Na2Cd2AlV3O12 (Cc) | ML-PBEsol | shear modulus 31.2 GPa
K4NaEu7Be7H33 (No. 5) | ML-r²SCAN+rVV10 | shear modulus 23.8 GPa